Ni8In (space group I4/mmm, no. 139); ML-PBEsol; phonon-limited resistivity at 300 K 4.18 μΩ cm
C26H34I2N6Ni (space group P-1); ML-HSE06; electronic permittivity 2.91